Surrogate-model predictions

Calculations on a complex of Mg at a La site and a N_i interstitial in hexagonal La2O3 with ML-estimated HSE06 (remark: shallow levels aren't counted) yield a transition level above valence band (+2/+1) of 1.69 eV. Calculations on the Zr_Hf-H_i complex in monoclinic HfO2 with ML-estimated HSE06 yield a complex binding energy, Zr_Hf(0) + H_i(+1) → Zr_Hf–H_i(+1) of 0.01 eV.